## NiGe on InGaAs2(110)
ML-r2SCAN results
interface energy: 1.0 J m⁻²